These calculated values have been blurred a little, so none is exact

Q: What does approximate DFT-r2SCAN give for migration of the manganese interstitial in θ-Al₂O₃ (charge state 0, unpaired electrons: 3)?
A: The migration barrier (along [0 1 0]) is 0.16 eV.

Q: What does approximate DFT-HSE06 give for migration of the vanadium interstitial in Ge (charge state +2, unpaired electrons: 3)?
A: The migration barrier (in all three dimensions) is 1.13 eV.

Q: What does approximate DFT-r2SCAN give for migration of the phosphorus interstitial in monoclinic HfO₂ (charge state -1)?
A: The migration barrier (within the (1 0 0) plane) is 1.34 eV.

Task: estimate the approximate DFT-r2SCAN result for vanadium migration by the interstitial mechanism in ZrSiO4 (space group I41/amd) (zircon-type, charge +2, unpaired electrons: 3).
Answer: migration barrier (along [0 0 1]) 1.23 eV

Task: estimate the approximate DFT-r2SCAN result for migration of the cobalt interstitial in bixbyite O₃Sc₂ (charge state +1, unpaired electrons: 2).
Answer: migration barrier (in all three dimensions) 1.7 eV

Q: What does approximate DFT-r2SCAN give for migration of the gold interstitial in rutile O₂Sn (charge state +3)?
A: The migration barrier (along [0 0 1]) is 0.98 eV.

Task: estimate the approximate DFT-r2SCAN result for Sn migration by the vacancy mechanism in SiC (space group P63mc) (4H, on Si's site, paired with a vacancy of Si, charge 0, unpaired electrons: 2).
Answer: migration barrier (within the (0 0 1) plane) 5.74 eV

Task: estimate the approximate DFT-HSE06 result for migration of the chromium interstitial in wurtzite BeO (charge state +3, unpaired electrons: 3).
Answer: migration barrier (within the (0 0 1) plane) 2.48 eV